{"compound": "a-MgAlOxNy (Mg:Al = 53:47, O:N = 30:70)", "method": "ML-r2SCAN+rVV10", "remark": "a learned potential made the glass", "density [g/cc]": 2.9}
{"compound": "amorphous Ni73Al14Nb9W4", "method": "ML-r2SCAN", "remark": "a learned potential made the glass", "density [g/cc]": 8.7}
{"compound": "a-Al0.49Si0.29Ta0.22O1.865", "method": "ML-r2SCAN+rVV10", "remark": "a learned potential made the glass", "density [g/cc]": 4.1}
{"compound": "Fe0.78Nb0.09Ni0.03B0.1 metallic glass", "method": "ML-r2SCAN", "remark": "a learned potential made the glass", "density [g/cc]": 7.7}
{"compound": "amorphous Zn46In41B13 oxide", "method": "ML-r2SCAN+rVV10", "remark": "a learned potential made the glass", "density [g/cc]": 5.9}
{"compound": "a-Y0.33Te0.67", "method": "ML-r2SCAN+rVV10", "remark": "a learned potential made the glass", "density [g/cc]": 5.5}
{"compound": "a-Zn0.62Ge0.2W0.13In0.05O1.485", "method": "ML-r2SCAN+rVV10", "remark": "a learned potential made the glass", "density [g/cc]": 5.7}
{"compound": "amorphous Ge52Ag10Te30Se8", "method": "ML-r2SCAN+rVV10", "remark": "a learned potential made the glass", "density [g/cc]": 5.8}
{"compound": "a-Ta0.74Na0.16La0.1O2.08", "method": "ML-r2SCAN+rVV10", "remark": "a learned potential made the glass", "density [g/cc]": 7.1}
{"compound": "non-crystalline NbWTiLaOx (Nb:W:Ti:La = 46:24:16:14)", "method": "ML-r2SCAN+rVV10", "remark": "a learned potential made the glass", "density [g/cc]": 4.9}
{"compound": "a-In0.68Ga0.18W0.14O1.71", "method": "ML-r2SCAN+rVV10", "remark": "a learned potential made the glass", "density [g/cc]": 6.7}
{"compound": "a-Zn0.55Y0.28Sn0.17O1.31", "method": "ML-r2SCAN+rVV10", "remark": "a learned potential made the glass", "density [g/cc]": 5.7}